These calculated values have been blurred a little, so none is exact.

For the O–N complex (O(S)–N(S)) in 2H-tungsten(IV) sulfide (remark: N_S–O_S(0) has its parts in two layers), approximate hybrid DFT (HSE06) gives the binding energy of the complex (neutral pair from neutral constituents, isolated defects minus complex) as about 0.07 eV.
Here the 3D migration barrier for Al migration by the interstitial mechanism in InP (F-43m, zinc-blende, charge +1) is given by approximate hybrid DFT (HSE06) as 1.14 eV.
For a system consisting of the a-Ti0.50(Si,Ge)0.50/Si0.5Ge0.5 junction doped with B at Ge site 5 of atomic plane 1 (neighbouring atoms: 4 Ti and 2 Ge, wide sample 9), the approximate r2SCAN (Ansatz, unrelaxed) ΔΦBn is about 0.0 eV.
The short answer is that the approximate hybrid DFT (HSE06) binding energy of the complex (neutral pair from neutral constituents, isolated defects minus complex) for a silicon–oxygen divacancy (v(Si)–v(O)) in disilicon dinitride oxide (Si2N2O) (Cmc2_1) (remark: v_Si can rearrange into a lower defect) is about 3.59 eV.
The value we adopt for the approximate DFT (r2SCAN) segregation energy from bulk Si of Si0.75Ge0.25 on (001) Si with Pb substitution for either Ge or Si at the interface (1.69×10¹⁴ per cm²) (remark: the alloy is an ordered stand-in) is about 0.0 eV.
The approximate HSE06+SOC prediction for the ΔΦBn of B substituting for Si in the amorphous Ti0.50(Si,Ge)0.50 film of a contact to Si0.5Ge0.5 (sample 4, site 1, 4 Ti and 3 Si neighbors) is about -0.02 eV.
System: interstitial Cr diffusion in aluminium nitride (AlN) (P6_3mc, wurtzite, q=0) (remark: At the highest saddle the closed shell isn't the lowest electronic state; If the spin changes on the way, to 4 unpaired electrons, the barrier in r2SCAN could be as low as 1.31 eV; If the spin changes on the way, to 4 unpaired electrons, the barrier in HSE06 could be as low as 1.23 eV; If the spin changes on the way, to 2 unpaired electrons, the barrier in r2SCAN in the smaller cell could be as low as 1.58 eV); functional: approximate hybrid DFT (HSE06); energy barrier for migration within the (0 0 1) plane: about 2.7 eV.
Approximate r2SCAN+rVV10 unrelaxed work of separation W_sep for the 1T-TaSe2/single-layer GeS contact: 0.3 J/m².
